# Output of a DFT surrogate for known or invented materials (not calculations)

## LiFeGeO4 [R3]
ML-r²SCAN+U results
hole mass: 11 mₑ

## amorphous Ge54Sn38W8 oxide
ML-r²SCAN with HSE06's shift results
remark: a learned potential made the glass; this method failed a lab check
estimated Tauc gap energy ET: 3.6 eV

## CuBSe2 [I-42d], point defect Br_Se
ML-HSE06 results
remark: further charges may be stable
(+/0) defect level above the top of the valence band: 1.2 eV

## AgMgGaS3(010) slab [Cm], from the bulk band edges
ML-HSE06 results
ionisation energy: 6.1 eV

## K2Na4Be2O5 [P42/mnm], point defect N_O
ML-r²SCAN with HSE06 band edges results
remark: further charges may be stable
(0/-) defect level above the top of the valence band: 3.3 eV

## CuSn2PSe2 [I-4m2], (100) surface, from the bulk band edges
ML-HSE06 results
ionisation energy: 5.0 eV

## LiBe4AlGaAgS8 [P1], point defect Li_Be, in the growth limit that most favours this defect
ML-r²SCAN with HSE06 band edges results
remark: further charges may be stable
energy of defect formation with the Fermi level at the gap centre: -0.2 eV

## Al0.55Si0.32Hf0.13O0.707N0.679 glass
ML-r²SCAN with HSE06's shift results
remark: a learned potential made the glass; this method failed a lab check
estimated Tauc gap energy ET: 4.3 eV

## amorphous Cu94Zr6 oxide
ML-r²SCAN with HSE06's shift results
remark: a learned potential made the glass; this method failed a lab check
estimated Tauc gap energy ET: 3.2 eV

## Ba3Ge4(101) slab [P-4m2]
ML-PBEsol results
work function φ: 2.4 eV

## amorphous P25.3Ca12.5O35.5N26.8
ML-r²SCAN+rVV10 results
remark: a learned potential made the glass
density: 2.9 g/cm^3

## K2Mg4TiF14 [R-3c], Fe on K's site
ML-r²SCAN with HSE06 band edges results
remark: further charges may be stable
(0/-) defect level above the top of the valence band: 6.7 eV

## MnTlSb2O8 [Cmmm]
ML-r²SCAN+U results
effective mass of electrons: 0.4 mₑ

## a-ZrO2–crystalline Sb interface
ML-r2SCAN results
remark: a learned potential made the glass; this method failed a lab check
effective workfunction Φ_eff: 4.5 eV

## Sr2Mn2TeSO2 [Cmc21], interstitial H
ML-DD-RSH-CAM results
remark: further charges may be stable
(0/-) defect level above the top of the valence band: 2.2 eV

## amorphous Ti0.6Ga0.4O1.8 on monolayer WSe2
ML-r²SCAN with hybrid band edges results
remark: a learned potential made the glass; this method failed a lab check
conduction band offset (CBO, Ti0.6Ga0.4O1.8 relative to WSe2): 0.1 eV

## Na2TcSbO6 [R3]
ML-HSE06 results
estimated band gap: 1.5 eV

## Hf [P63/mmc], isolated Sc solute atom
ML-r2SCAN results
impurity solution energy relative to its pure element: 0.0 eV

## film of Ni(111) on WB(110) (α-MoB type)
ML-r²SCAN+rVV10 results
remark: this method failed a lab check
ideal work of separation: 4.3 J m-2

## Li3TbY2Sn3 [P1]
ML-r2SCAN results
remark: 4f levels left out
estimated band gap: 0.0 eV

## SrLaCuSeS2 [Cmcm]
ML-r2SCAN results
ε_inf: 5.9

## BaSr2O3 [Immm]
ML-r2SCAN results
ΔHf: -2.9 eV per atom

## Hf2CuSi [P21/m]
ML-r2SCAN results
Drude plasma frequency: 3.7 eV

## CsNaCoO3 [Cmcm]
ML-r²SCAN+U results
rigidity modulus: 20 GPa